Machine-learning estimates, not calculations

At the ML-predicted r2SCAN+rVV10 level, Ru(0001)/TiAl-terminated Ti3AlC(111) (remark: this method has passed no lab check, and failed one on pairs that react) shows an ideal work of separation of 5.4 J/m2.
At the ML-predicted r2SCAN+rVV10 level, tetragonal CdZnTe2(100) [zincblende (110)] with a hexagonal NbB2(10-11) overlayer (remark: this method failed a lab check: work of separation) shows an ideal work of separation of 0.9 J/m2.